HfBi2 (I4/mcm), (101) surface by ML-r²SCAN => surface formation energy 0.7 J/m2
Pm-3m TaIr3(100) on Cmce Bi2TeO6(010) by ML-r²SCAN+rVV10 with HSE06 band edges (remark: this method failed a lab check) => n-type SBH 0.3 eV
ThMn9Te11 (thorium manganese telluride) (Cmmm, No. 65) by ML-r²SCAN+rVV10 => B_0 51 GPa
MgSeO4 (P21/m) by ML-r²SCAN+rVV10 (remark: without LO-TO splitting) => highest-frequency Γ mode without LO–TO splitting 953 cm⁻¹
Zn3In2SnS8 (Aem2) by ML-r²SCAN => shear modulus G 26 GPa
zirconium monophosphide (P6_3/mmc, No. 194) by ML-r²SCAN => bulk resistivity at room temperature 30 μΩ cm
BaMg5As4 (P-3m1), K on Ba's site, in the growth that favours it most by ML-r²SCAN with HSE06 band edges (remark: further charges may be stable) => defect formation enthalpy with the Fermi energy at midgap -0.3 eV
LaCoSnN (lanthanum cobalt tin nitride) (P4/nmm, No. 129), point defect V_N^0, N-rich limit by ML-r²SCAN => E_form 1.9 eV
PdMoO3(SeO3) (P-1) by ML-r²SCAN => electron effective mass m* 2.5 m_e
Ag2W2O7 (P-1), W vacancy by ML-r²SCAN with HSE06 band edges (remark: further charges may be stable) => (0/1−) acceptor level above the valence band 0.6 eV
crystalline W3AlN4/a-HfSiO4 gate stack by ML-r²SCAN (remark: a learned potential made the glass; this method failed a lab check) => WF_eff 4.5 eV
antiperovskite Ba3PbN by ML-r²SCAN, from the Fermi surface => mean plasma frequency 2.5 eV
SrCaBN2Cl (C2/m, No. 12) by ML-r²SCAN => high-frequency dielectric constant 3.4
Zn24Si8O32ClF15 (P1) by ML-r²SCAN+U => shear modulus G 32 GPa
InGa3N4(010) [wurtzite (11-20)] covered by AlAs(100) by ML-r²SCAN+rVV10 with HSE06 band edges => band offset VBM(AlAs) − VBM(InGa3N4) 0.6 eV
RuCo2Pd3 intermetallic (Cmmm, No. 65) by ML-r²SCAN => B_0 195 GPa
Imm2 Cu2GeTe3(010) on P-42m AgIn5Se8(001) by ML-r²SCAN+rVV10 with HSE06 band edges (remark: this method failed a lab check) => n-type SBH 0.1 eV
Zr3TiO8 (zirconium titanium oxide) (I-42m, No. 121), point defect H_i by ML-HSE (remark: further charges may be stable) => (1+/0) donor level above the valence band 4.1 eV
SrHfO3/BiScO3 heterojunction on a (001) BiInO3 substrate by an ML model of a dielectric-dependent hybrid + spin-orbit coupling (remark: this method failed a lab check) => band offset VBM(SrHfO3) − VBM(BiScO3) -1.2 eV
Ti2Ir4In3 intermetallic (Cmce, No. 64), (100) surface by ML-r²SCAN => surface formation energy 1.0 J/m2
Hf3ZrCo4 intermetallic (R-3m, No. 166), (0001) surface by ML-RPBE => ΔE_C (RPBE) 1.0 eV
Sr8ZrMn4Si3O24 (R-3m, No. 166), for T = 300 K by ML-r²SCAN+U => monoisotopic lattice thermal conductivity 4 W/m·K
FrCsPa2O6 (francium cesium protactinium oxide) (Ibca, No. 73) by ML-DD-r²SCANH with spin-orbit coupling => estimated band-gap energy 5.6 eV
CaY10O8F16 (Cm, No. 8) by ML-r²SCAN => high-frequency dielectric constant 3.0
KYScCuS4 (C2/m, No. 12), for T = 300 K by ML-r²SCAN+rVV10 => monoisotopic lattice thermal conductivity 3.0 W/m·K
LiCaAsO4 (Cmcm, No. 63) by ML-r²SCAN (remark: without LO-TO splitting) => highest-frequency Γ mode without LO–TO splitting 881 cm⁻¹
AgZnPS4 (Pna2_1, No. 33), point defect F_S by ML-HSE (remark: further charges may be stable) => (1+/0) donor level above the valence band 1.6 eV
La2Zr2O7(110) covered by LaCuO2(01-12) by ML-r²SCAN+rVV10 with HSE06 band edges => band offset VBM(LaCuO2) − VBM(La2Zr2O7) 1.5 eV
KNd(CO3)2 (I-42d, No. 122) by ML-r²SCAN (remark: without LO-TO splitting) => highest-frequency Γ mode without LO–TO splitting 1536 cm⁻¹
crystalline MoOs/a-HfSiO4 gate stack by ML-r²SCAN (remark: a learned potential made the glass) => unrelaxed work of separation 1.8 J/m2
Mn2Rh9Cu intermetallic (P4/mmm, No. 123) by ML-r²SCAN => shear modulus G 110 GPa
magnesium scandium selenide (Fd-3m, No. 227), point defect Se_i, at the allowed chemical potentials that minimize its formation energy by ML-r²SCAN with HSE06 band edges (remark: further charges may be stable) => defect formation enthalpy with the Fermi energy at midgap 1.4 eV